Predictions of a model fitted to DFT for possibly hypothetical materials.

- Cu$_{2}$ZnInSe$_{4}$ [No. 121]: ML-r²SCAN K/μ 3.12
- Sc$_{3}$Mn$_{8}$In [No. 156]: ML-r²SCAN K/μ 1.155
- In$_{3}$Cu$_{10}$Ir$_{3}$Pd$_{5}$ [No. 65]: ML-r²SCAN K/μ 3.17
- SiZrTe4 [C2/m]: ML-r2SCAN+rVV10 K/μ 1.52
- Sr$_{3}$PtGa$_{3}$Ge$_{2}$ [No. 189]: ML-r²SCAN K/μ 1.65
- Sc$_{24}$Sb$_{7}$Se$_{14}$S$_{2}$ [No. 166]: ML-r²SCAN K/μ 1.66
- H3PTe4 [Pmn21]: ML-r2SCAN+rVV10 K/μ 1.99
- Tm$_{4}$Te$_{4}$As$_{3}$PS$_{8}$ [No. 160]: ML-r2SCAN+rVV10 K/μ 1.95